Learned estimates of DFT results (not simulated directly)

With ML-r2SCAN, we obtain for the interface between HfSi2 and InAs (110) an interface energy of 0.5 J/m². Calculations on the interface between Ta2B and β-Ga2O3 (-201) with ML-r2SCAN yield an interface energy of -0.6 J/m². Calculations on ScNiSi on InAs(001) with ML-r2SCAN yield an interface energy of 0.3 J/m². Calculations on the interface between PdAs2 and SiGe (110) with ML-r2SCAN yield an interface energy of 0.8 J/m². Calculations on the interface between ZrMo2 and Ge (100) with ML-r2SCAN yield an interface energy of 0.1 J/m². With ML-r2SCAN, we obtain for the interface between PtCoO2 and InAs (100) an interface energy of -1.6 J/m². Calculations on TaPt3 on O-terminated diamond(111) with ML-r2SCAN yield an interface energy of -2.4 J/m². With ML-r2SCAN, we obtain for CrB on AlGaSb2(110) an interface energy of 1.7 J/m². With ML-r2SCAN, we obtain for CuSe2 on GaN(0001) an interface energy of 1.1 J/m². With ML-r2SCAN, we obtain for TiNi3 on c-BN(001) an interface energy of 3.6 J/m². Calculations on the interface between HfC and ZnO (0001) with ML-r2SCAN yield an interface energy of -3.8 J/m². With ML-r2SCAN, we obtain for the interface between PdSi and Ga2AsP (001) an interface energy of 0.8 J/m².